{"compound": "KNbO3/LaAl0.25Ga0.75O3 heterojunction on K0.5Na0.5Nb0.5Sb0.5O3(001)", "method": "an ML model of a dielectric-dependent hybrid + spin-orbit coupling", "remark": "this method failed a lab check", "ΔE_c (second layer relative to the first layer) [eV]": 2.78}
{"compound": "tetragonal SmAg2Ge2(112) surface", "space_group": "I4/mmm, no. 139", "method": "ML-r²SCAN", "work function Φ [eV]": 4.33}